ScTa3N6 (space group P21/m), (10-1) surface, from the bulk band edges / ML-r²SCAN / valence band maximum below the vacuum level: 5.41 eV
monoclinic Ta2TiO7 (110) (space group C2/c), from the bulk band edges / ML-HSE / valence band maximum below the vacuum level: 8.93 eV
Y6MoO12 (space group R-3), (12-32) surface, from the bulk band edges / ML-r²SCAN / valence band maximum below the vacuum level: 6.13 eV
tetragonal SnCaNaON (130) (space group I4), from the bulk band edges / ML-r2SCAN+rVV10 / valence band maximum below the vacuum level: 3.38 eV
monoclinic SrPTe3 (010) (space group P21/c), from the bulk band edges / ML-HSE / valence band maximum below the vacuum level: 5.62 eV
tetragonal RhAsO4 (100) (space group I41md), from the bulk band edges / ML-HSE / valence band maximum below the vacuum level: 7.51 eV
monoclinic IrSb2 (010) (space group P21/c), from the bulk band edges / ML-HSE / valence band maximum below the vacuum level: 5.19 eV
tetragonal Sn3NiP4 (310) (space group I-42m), from the bulk band edges / ML-r²SCAN / valence band maximum below the vacuum level: 4.86 eV
orthorhombic Ba3Se2S (013) (space group Immm), from the bulk band edges / ML-HSE / valence band maximum below the vacuum level: 4.88 eV
tetragonal yttrium orthophosphate (100) (space group I41/amd), from the bulk band edges / ML-r²SCAN / valence band maximum below the vacuum level: 8.06 eV
monoclinic NpO8I2 (100) (space group P21/c), from the bulk band edges / ML-HSE / valence band maximum below the vacuum level: 8.53 eV
orthorhombic BiGeSe4 (001) (space group Pbcn), from the bulk band edges / ML-HSE / valence band maximum below the vacuum level: 6.00 eV
Sr8Pt7SnTe8O48 (space group P312), (2-1-12) surface, from the bulk band edges / ML-r²SCAN / valence band maximum below the vacuum level: 6.46 eV
orthorhombic CaBa3GeN4 (011) (space group Pnna), from the bulk band edges / ML-HSE / valence band maximum below the vacuum level: 2.29 eV
orthorhombic boron arsenide (010) (space group Fmm2), from the bulk band edges / ML-r2SCAN+rVV10 / valence band maximum below the vacuum level: 4.93 eV
triclinic Mo2V2CoO10 (-111) (space group P-1), from the bulk band edges / ML-r2SCAN+U / valence band maximum below the vacuum level: 6.34 eV
tetragonal TiCaSr3Si2O10 (001) (space group I-4m2), from the bulk band edges / ML-r²SCAN / valence band maximum below the vacuum level: 4.10 eV
monoclinic VHfO4 (001) (space group C2/m), from the bulk band edges / ML-r2SCAN+U / valence band maximum below the vacuum level: 6.33 eV
GaAlSb2 (space group Pmn21), (010) surface, from the bulk band edges / ML-HSE / valence band maximum below the vacuum level: 4.80 eV
orthorhombic NaRbBr2 (021) (space group Cmcm), from the bulk band edges / ML-HSE / valence band maximum below the vacuum level: 6.54 eV
triclinic Cu8TiHf3Na4Te12Se4 (-111) (space group P1), from the bulk band edges / ML-r2SCAN+rVV10 / valence band maximum below the vacuum level: 4.92 eV
tetragonal NiNa2O2 (101) (space group I4/mmm), from the bulk band edges / ML-r2SCAN+U / valence band maximum below the vacuum level: 4.00 eV
orthorhombic beryllium silicon nitride (110) (space group Pna21), from the bulk band edges / ML-r²SCAN / valence band maximum below the vacuum level: 7.26 eV
Na2Mn(WO4)2 (space group C2/c), (11-1) surface, from the bulk band edges / ML-HSE / valence band maximum below the vacuum level: 5.69 eV
tetragonal cesium hydrogen difluoride (100) (space group I4/mcm), from the bulk band edges / ML-HSE / valence band maximum below the vacuum level: 8.90 eV
monoclinic Cu2C2N3H2Br2 (130) (space group C2/c), from the bulk band edges / ML-r²SCAN / valence band maximum below the vacuum level: 5.88 eV
Sr2ZnH6 (space group P-3m1), (01-11) surface, from the bulk band edges / ML-HSE / valence band maximum below the vacuum level: 4.93 eV
tetragonal potassium aluminum hydride (001) (space group I41/a), from the bulk band edges / ML-HSE / valence band maximum below the vacuum level: 6.90 eV
monoclinic silver thiogallate (13-1) (space group C2/c), from the bulk band edges / ML-r2SCAN+rVV10 / valence band maximum below the vacuum level: 5.99 eV
monoclinic Sn11HgBa4O16 (101) (space group Pm), from the bulk band edges / ML-r²SCAN / valence band maximum below the vacuum level: 4.46 eV
monoclinic K2LiCoC6N6 (010) (space group P21/c), from the bulk band edges / ML-r²SCAN / valence band maximum below the vacuum level: 8.22 eV
hexagonal YCu7H18C12O21 (10-10) (space group P63), from the bulk band edges / ML-HSE / valence band maximum below the vacuum level: 6.12 eV